Surrogate-model predictions for materials that may not exist (not calculations).

We ran ML-r2SCAN meta-GGA on Ca3BSb (Pm-3m) and found that its K0 is 42 GPa.
When CaY2In2 (P4/mbm) is calculated with ML-r2SCAN meta-GGA, the K0 is 51 GPa.
We ran ML-r2SCAN meta-GGA on Ac2O2Se (P-3m1) and found that its K0 is 89 GPa.
We ran ML-r2SCAN meta-GGA on Sr3GaFe3Co (R3m) and found that its K0 is 37 GPa.
When ZnGa2SnP2N2 (I4mm) is calculated with ML-r2SCAN meta-GGA, the K0 is 114 GPa.
When CaTl16Cd8Sn7Br48 (R3) is calculated with ML-r2SCAN+rVV10, the K0 is 21 GPa.
When YPd8Au2 (C2/m) is calculated with ML-r2SCAN+rVV10, the K0 is 171 GPa.
When Ba4Ca2Ge3As6 (Imm2) is calculated with ML-r2SCAN+rVV10, the K0 is 43 GPa.
We ran ML-r2SCAN meta-GGA on HfAl2Sn (I4/mmm) and found that its K0 is 106 GPa.
We ran ML-r2SCAN meta-GGA on Ir4Sn3Si (Pm) and found that its K0 is 163 GPa.
When Y2Zr2Sc4TiCo12W3 (Pmm2) is calculated with ML-r2SCAN meta-GGA, the K0 is 140 GPa.
When U5In2Ga6 (Pbam) is calculated with ML-r2SCAN+rVV10, the K0 is 80 GPa.
When Rb3Ge3Te2As7S7 (P-1) is calculated with ML-r2SCAN+rVV10, the K0 is 16 GPa.
We ran ML-r2SCAN+rVV10 on Fr5InTe4 (C2) and found that its K0 is 11 GPa.
When Ca2BiAsO6 (P21/c) is calculated with ML-DFT (PBEsol), the K0 is 144 GPa.
When CoPdGe4 (P2/m) is calculated with ML-r2SCAN meta-GGA, the K0 is 118 GPa.
When neodymium tantalate (NdTaO4) (I-4) is calculated with ML-r2SCAN meta-GGA, the K0 is 90 GPa.
We ran ML-r2SCAN meta-GGA on Pu3GeAu4F4 (C2) and found that its K0 is 88 GPa.
When AuCr2S4 (Ama2) is calculated with ML-r2SCAN meta-GGA, the K0 is 71 GPa.
When MnNb6AlCr5Co (P31m) is calculated with ML-r2SCAN meta-GGA, the K0 is 187 GPa.
We ran ML-r2SCAN meta-GGA on Y3Zn4 (Cmcm) and found that its K0 is 66 GPa.
We ran ML-r2SCAN meta-GGA on Ti3Rh2Sn3 (P-62m) and found that its K0 is 136 GPa.
We ran ML-r2SCAN meta-GGA on Hf2Nb (C2/m) and found that its K0 is 120 GPa.
When BaCaInAl (Amm2) is calculated with ML-r2SCAN meta-GGA, the K0 is 28 GPa.